Neither calculated nor measured, every value below is a machine-learned model's estimate of what the named method would find. Some random noise has been added.

Estimated HSE06 predicts the defect binding energy (pair and separate parts all uncharged, positive means bound) for a defect pair in Si (Fd-3m) with the Ti_Si substitutional defect next to Mo occupying one Si site to be 1.66 eV.
Based on estimated r2SCAN, the segregation energy (best interface site versus semiconductor bulk, negative values favour pile-up) for a substitutional N atom located at the Si(001)/PtGe2 boundary (remark: an idealized interface) is estimated at about -2.2 eV.
In this work, the separation energy per unit area (after relaxation, impurity kept on the side that minimizes the energy) for Bi(0001) on MoN-ended δ-MoN-type MoN(11-20) with 5.4 atoms of N per square nanometre trapped beneath the film (remark: this method has passed no lab check, and failed one on pairs that react) at the estimated r2SCAN+rVV10 level is about 1.00 J/m².
Estimated best-site segregation energy for one Nb atom in an interstitial position at an interface site in the Sc/Ge(111) stack (remark: an idealized interface) (estimated r2SCAN): about -3.61 eV.
Q: What is the estimated HSE06 binding energy (neutral pair relative to its separate neutral parts, positive if bound) for the F_i defect next to one Br atom in place of a host O atom in bixbyite In2O3? A: 2.10 eV.
The sequential binding energy (energy with which the preformed neutral cluster holds one further neutral interstitial) for an extra C atom between lattice sites trapped by a single Be3V defect in silicon, according to estimated HSE06, is 4.0 eV.
